- Lu2SiO5 (lutetium monosilicate) (Cmcm), temp. 300 K: ML-r²SCAN lattice thermal conductivity κ_l in the absence of isotopic disorder 7 W/(m·K)
- BaSc2Se4 (Pnma), temp. 300 K: ML-r²SCAN lattice thermal conductivity κ_l in the absence of isotopic disorder 2.7 W/(m·K)
- Ba3Br4Cl2 (C2/m), temp. 300 K: ML-r2SCAN+rVV10 lattice thermal conductivity κ_l in the absence of isotopic disorder 0.8 W/(m·K)
- K3AsO3 (Pmm2), at 300 K: ML-r2SCAN+rVV10 lattice thermal conductivity κ_l in the absence of isotopic disorder 1.0 W/(m·K)
- Ra3SiSn2P6 (C2), temp. 300 K: ML-r2SCAN+rVV10 lattice thermal conductivity κ_l in the absence of isotopic disorder 1.2 W/(m·K)
- Mg2HgSe3 (Imm2), temp. 300 K: ML-r2SCAN+rVV10 lattice thermal conductivity κ_l in the absence of isotopic disorder 1.9 W/(m·K)
- BaAl2O4 (barium aluminum oxide) (P1), temperature: 300: ML-r²SCAN isotropic average of the lattice thermal conductivity tensor at 300 K without isotopic disorder (phonon Boltzmann equation, r2SCAN meta-GGA) 1.8 W/(m·K)
- Rb9Zn2Ge2Te11 (Pm): ML-r2SCAN+rVV10 isotropic average of the lattice thermal conductivity tensor at 300 K without isotopic disorder (phonon Boltzmann equation, r2SCAN meta-GGA) 0.26 W/(m·K)
- LiBe2Cd4RhSe8 (Cmc21), temperature: 300: ML-r²SCAN isotropic average of the lattice thermal conductivity tensor at 300 K without isotopic disorder (phonon Boltzmann equation, r2SCAN meta-GGA) 3 W/(m·K)
- Hf2CoRhSb2 (Pm): ML-r2SCAN+D4 isotropic average of the lattice thermal conductivity tensor at 300 K without isotopic disorder (phonon Boltzmann equation, r2SCAN meta-GGA) 15 W/(m·K)
- AlP3O9 (P1), at 300 K: ML-r2SCAN+U lattice thermal conductivity κ_l in the absence of isotopic disorder 4 W/(m·K)
- NaAu2GeO4 (P-1), temp. 300 K: ML-r2SCAN+U lattice thermal conductivity κ_l in the absence of isotopic disorder 5 W/(m·K)
- Cd4Se3S (I-42m), temp. 300 K: ML-r2SCAN+rVV10 lattice thermal conductivity κ_l in the absence of isotopic disorder 6 W/(m·K)
- MgSr(CO3)F2 (P63/m), temp. 300 K: ML-r2SCAN+U lattice thermal conductivity κ_l in the absence of isotopic disorder 1.9 W/(m·K)
- Ba2ZnBiP (P21/m), temp. 300 K: ML-r2SCAN+rVV10 lattice thermal conductivity κ_l in the absence of isotopic disorder 1.6 W/(m·K)
- CuZnP2S7 (C2), temp. 300 K: ML-r²SCAN lattice thermal conductivity κ_l in the absence of isotopic disorder 1.3 W/(m·K)
- CsCaSb (Pnma): ML-r²SCAN isotropic average of the lattice thermal conductivity tensor at 300 K without isotopic disorder (phonon Boltzmann equation, r2SCAN meta-GGA) 1.1 W/(m·K)
- CaTiTeO6 (P312): ML-r²SCAN isotropic average of the lattice thermal conductivity tensor at 300 K without isotopic disorder (phonon Boltzmann equation, r2SCAN meta-GGA) 7 W/(m·K)
- RaLaF5 (C2/c), temp. 300 K: ML-r²SCAN lattice thermal conductivity κ_l in the absence of isotopic disorder 1.7 W/(m·K)
- Ag3NSeS3 (R3c), temp. 300 K: ML-r²SCAN lattice thermal conductivity κ_l in the absence of isotopic disorder 0.5 W/(m·K)
- Ca2GaTaO6 (Pnma): ML-r²SCAN isotropic average of the lattice thermal conductivity tensor at 300 K without isotopic disorder (phonon Boltzmann equation, r2SCAN meta-GGA) 5 W/(m·K)
- Cu2Ac2Se3S (C2), temp. 300 K: ML-r²SCAN lattice thermal conductivity κ_l in the absence of isotopic disorder 1.0 W/(m·K)
- Cd2GeTe4 (I-42m): ML-r²SCAN isotropic average of the lattice thermal conductivity tensor at 300 K without isotopic disorder (phonon Boltzmann equation, r2SCAN meta-GGA) 2.1 W/(m·K)
- PdGa2S4 (P2/c): ML-r2SCAN+rVV10 isotropic average of the lattice thermal conductivity tensor at 300 K without isotopic disorder (phonon Boltzmann equation, r2SCAN meta-GGA) 9 W/(m·K)